## monoclinic Ta₁₁TiNb₆B₂₀ in P2/m
ML-r²SCAN results
electrical resistivity at 300 K: 11.8 μΩ-cm

## NiPt3Se8 in C2/m
ML-HSE results
estimated VBM–CBM gap: 0.00 eV

## orthorhombic Ca₃ErMn₄Al₁₆ in Imm2
ML-r²SCAN results
Drude plasma energy ħΩ_p: 2.42 eV

## Pt2Ga3 on Si(111), with segregated Be
ML-r2SCAN with HSE06 band edges results
remark: this method failed a lab check
Schottky barrier Φn: 0.71 eV

## dicobalt silicide (100)/Hf₅Ge₃(0001)
ML-r2SCAN+rVV10 results
remark: this method failed a lab check
work of separation (WoS): 5.28 J m-2

## tantalum(111)–monolayer bismuth selenide interface
ML-r2SCAN+rVV10 with HSE06 band edges results
remark: this method failed a lab check
Schottky barrier Φn: -0.42 eV

## RuGa/α-Ga₂O₃(0001) Schottky junction
ML-r2SCAN with HSE06 band edges results
remark: this method failed a lab check
Schottky barrier Φn: 1.14 eV

## MgPdF₆(011̄2)/thulium(0001)
ML-r2SCAN+rVV10 results
remark: this method failed a lab check
work of separation (WoS): 6.52 J m-2